# Neural-network predictions for real and hypothetical materials

Calculations on the AlMn2N3 (0 0 1) surface [#15] with ML-r2SCAN yield a work function φ of 4.19 eV.
With ML-r2SCAN, we obtain for the Cu9TbSi2 (0 0 1) surface [#123] a work function φ of 3.58 eV.